Estimates, from a fitted model

# ML-estimated bandgap [eV]; ML-estimated energy of formation [eV/atom]; ML-estimated room-temperature thermal conductivity [W m⁻¹ K⁻¹]; ML-estimated modulus of rigidity [GPa]
CdGa<sub>2</sub>SSe<sub>3</sub> [I-4, #82] is 2.7 -0.79 1.84 21.6
Cu<sub>1.91</sub>Ni<sub>0.09</sub>O is 2.4 -0.61 4.06 11.4
V<sub>0.2</sub>Mo<sub>0.8</sub>S<sub>2</sub> is 1.2 -0.95 19.4 41.3
In<sub>0.95</sub>Sc<sub>0.05</sub>PO<sub>4</sub> is 5.1 -2.40 5.6 53
GaO<sub>4</sub>V is 3.0 -2.29 3.86 54
Cs1.8K0.2BiAgBr6 is 2.1 -1.26 0.332 8.7
K<sub>2</sub>TiCu<sub>1.88</sub>Ag<sub>0.12</sub>S<sub>4</sub> is 2.1 -1.17 1.35 19.9
Cu<sub>4</sub>O<sub>3</sub>Rb is 1.6 -0.83 1.51 13.8
Ga<sub>2</sub>Na<sub>2</sub>PbS<sub>6</sub> is 2.5 -0.91 0.96 13.4
InCu<sub>0.96</sub>Ag<sub>0.04</sub>S<sub>2</sub> is 1.5 -0.61 4.37 25.2
V<sub>1.9</sub>Sb<sub>0.1</sub>O<sub>5</sub> is 2.1 -2.28 3.44 36.9
S0.03Se0.97O is 3.1 -0.59 2.33 10.4
Bi4HgSe7 is 0.52 -0.31 0.64 18.1
Li<sub>7</sub>Nb<sub>0.05</sub>V<sub>0.95</sub>N<sub>4</sub> is 2.7 -0.85 5.1 58
Na4Y3Sc3Mo2O17 is 3.2 -3.03 2.27 52
NaBaN<sub>0.94</sub>Ge<sub>0.06</sub> [F-43m, #216] is 0.9 -0.39 1.50 17.6
NaCeIn<sub>4</sub>S<sub>7.52</sub>Se<sub>0.48</sub> is 1.8 -1.14 1.17 22.7
Zn2GeSnP4 is 1.8 -0.29 10.5 45.7
K<sub>2.76</sub>Cs<sub>0.24</sub>Bi is 0.26 -0.48 0.65 6.7
Sr0.7Ba0.3Dy2O4 is 5.2 -3.65 1.73 66
ScCa2ClO3 is 5.6 -3.45 4.01 48.8
La<sub>2</sub>MgS<sub>4</sub> is 2.9 -2.24 1.51 31.6
Mn2MgSb2 is 0.80 -0.30 3.48 24.8
K<sub>2</sub>FeSi<sub>0.01</sub>Ge<sub>2.99</sub>Se<sub>8</sub> is 1.8 -0.65 0.84 10.5